Estimated by a model fitted to DFT

According to ML-estimated HSE, an As–Cr defect pair (As(Ge)–Cr(i)) in rutile germanium oxide in P4_2/mnm, #136 has a binding energy (positive if they attract) (As_Ge(+1) + Cr_i(+3) → As_Ge–Cr_i(+4)) of -1.06 eV.

According to surrogate HSE, a Cu–Nb defect pair (Cu(Al)–Nb(Al)) in α-aluminium oxide in R-3c, #167 has a binding energy (positive if they attract) (between neutral defects) of 5.54 eV.

According to estimated HSE, Sc on Zr's site next to interstitial Mn in ZrSiO4 in I41/amd has a binding energy (positive if they attract) (Sc_Zr(-1) + Mn_i(+4) → Sc_Zr–Mn_i(+3)) of 2.14 eV.

According to ML-estimated HSE, Re on Hf's site next to W on Hf's site in HfO2 in Pca21 (remark: shallow levels aren't counted) has a transition level above valence band (+1/0) of 3.86 eV.

According to estimated HSE, Au migration by the interstitial mechanism in ZrO2 in P42/nmc (tetragonal, charge +3) has a migration barrier of 2.38 eV.

According to surrogate HSE, C on Hf's site next to interstitial Cl in HfSiO4 in I41/amd has a binding energy (positive if they attract) (Fermi level at the valence band's top) of 1.5 eV.

At the estimated HSE level, Mg on Si's site next to interstitial Ni in 3C-SiC in F-43m (remark: shallow levels aren't counted) shows a transition level above valence band (-1/-2) of 2.05 eV.

According to estimated HSE, a Li–Na defect pair (Li(i)–Na(i)) in monoclinic gallia has a binding energy (positive if they attract) (Fermi level at mid-gap) of -0.19 eV.

According to ML-predicted HSE, a Sn–Cr defect pair (Sn(Sc)–Cr(i)) in bixbyite scandium(III) oxide (remark: shallow levels aren't counted) has a transition level below conduction band (+2/+1) of 1.98 eV.

According to estimated HSE, a Pd–Te defect pair (Pd(Si)–Te(Si)) in Si (elemental silicon) has a binding energy (positive if they attract) (Pd_Si(0) + Te_Si(+2) → Pd_Si–Te_Si(+2)) of 0.85 eV.

According to ML-predicted r²SCAN, Zr hopping between interstitial positions in ZnTe (zinc telluride) (2+ charge state) has a migration barrier of 1.45 eV.

According to ML-predicted HSE, Zn on Si's site next to Zr on Si's site in α-quartz SiO2 in P3221 has a binding energy (positive if they attract) (Zn_Si(0) + Zr_Si(0) → Zn_Si–Zr_Si(0)) of 1.02 eV.

At the ML-HSE level, a C–Cd defect pair (C(N)–Cd(Si)) in Si2N2O (disilicon dinitride oxide) in Cmc2_1, #36 shows a binding energy (positive if they attract) (Fermi level at the conduction band's bottom) of -1.73 eV.

According to ML-predicted HSE, a Re–Ta defect pair (Re(Zr)–Ta(Hf)) in HfZrO4 (hafnium zirconate) in Pc, #7 (an ordered alloy) (remark: shallow levels aren't counted) has a transition level above valence band (-4/-5) of 5.49 eV.

According to ML-predicted r²SCAN, Ca hopping between interstitial positions in bulk 2H-molybdenum(IV) sulfide (2+ charge state) has a migration barrier of 1.43 eV.

According to ML-estimated HSE, a B–In defect pair (B(Si)–In(Ge)) in zinc-blende SiGe (an ordered alloy) has a binding energy (positive if they attract) (between neutral defects) of -0.28 eV.

According to estimated HSE, an Al–Be defect pair (Al(Ge)–Be(i)) in Ge (germanium) has a binding energy (positive if they attract) (Fermi level at mid-gap) of 0.87 eV.

At the estimated HSE level, diffusion of the Si(S)-V(S) complex in zinc-blende ZnS (neutral charge state) shows a migration barrier of 2.06 eV.

According to estimated HSE, P migration by the interstitial mechanism in ZnSe in F-43m (zinc-blende, charge -1) has a migration barrier of 0.87 eV.

At the ML-estimated HSE level, a Ge–Ta defect pair (Ge(Y)–Ta(Y)) in bixbyite yttrium(III) oxide shows a binding energy (positive if they attract) (Fermi level at mid-gap) of 0.11 eV.

According to ML-HSE, a N–Ni defect pair (N(C)–Ni(i)) in cubic diamond (carbon) (remark: shallow levels aren't counted) has a transition level above valence band (-1/-2) of 5.28 eV.

According to surrogate HSE, a Ca–Si defect pair (Ca(Ga)–Si(Zn)) in InGaZnO4 (indium gallium zinc oxide) in P2/m, #10 (an ordered alloy) (remark: shallow levels aren't counted) has a transition level above valence band (+2/+1) of 0.02 eV.

According to ML-estimated HSE, Ag on Ga's site next to Mn on Ga's site in wurtzite GaN in P63mc (remark: shallow levels aren't counted) has a transition level below conduction band (+2/+1) of 3.15 eV.

At the ML-predicted HSE level, diffusion of the Cl(As)-V(As) complex in AlAs (aluminium arsenide) (3+ charge state) shows a migration barrier of 2.39 eV.